Estimates from a network trained on simulations for materials that may not exist:

## spinel lithium molybdate
ML-r2SCAN results
electronic permittivity: 3.41

## bilayer In2S5
ML-r2SCAN+rVV10 results
remark: this method failed a lab check
work of separation: 0.380 J/m²

## SrGdAgS3 (space group C2/m, No. 12), Vac(Gd), in the growth that favours it most
ML-r2SCAN with HSE06 band edges results
remark: further charges may be stable
formation energy with Fermi level in mid gap: 0.96 eV

## SrMg3Ir (100) surface (space group P4/nmm, No. 129)
ML-r2SCAN results
work function: 3.15 eV

## Hf5Ti6Mn2NbW (space group C2/m, No. 12)
ML-r2SCAN results
estimated band gap: 0.00 eV

## InSb/Hg0.4375Mg0.5625Te on CdTe(001)
ML-HSE06 + SOC results
remark: this method failed a lab check
hole barrier from the first layer into the second: 0.79 eV

## Hf7Sc8VC13 (space group Cc, No. 9)
ML-r2SCAN results
estimated band gap: 0.00 eV

## amorphous Ta48B31Si21 oxide
ML-r2SCAN+rVV10 results
remark: a learned potential made the glass
formation energy: -2.85 eV/atom